Estimates for ideal, clean interfaces

ML-estimated r²SCAN+rVV10 run on Im-3m W(100) on I4/mmm Sr4As2O(001) (remark: this method failed a lab check: work of separation) finished: ideal work of separation = 1.6 J/m²
ML-estimated r²SCAN+rVV10 run on film of BeTe(110) on SrHfO3(001) finished: ideal work of separation = 1.8 J/m²
ML-estimated r²SCAN+rVV10 run on film of Ni(110) on Ca2Sn(100) (remark: this method failed a lab check: work of separation) finished: ideal work of separation = 2.3 J/m²
ML-estimated r²SCAN+rVV10 run on film of LaNi2(111) on Li(110) finished: ideal work of separation = 1.2 J/m²
ML-estimated r²SCAN+rVV10 run on film of Ru4Si3(001) on Cu6Sn5(110) finished: ideal work of separation = 3.1 J/m²
ML-estimated r²SCAN+rVV10 run on Ni(111) bonded to β-gallia-structured Ga2O3(100) (remark: this method failed a lab check: a work of adhesion's change between two substrates) finished: ideal work of separation = 1.2 J/m²
ML-estimated r²SCAN+rVV10 run on Im-3m Ir3Ge7(100) on Pnnm RuP2(101) (remark: this method failed a lab check: work of separation) finished: ideal work of separation = 2.5 J/m²
ML-estimated r²SCAN+rVV10 run on P-4m2 InGaSb2(100) [zincblende (110)] on Fddd SrN6(001) finished: ideal work of separation = 0.3 J/m²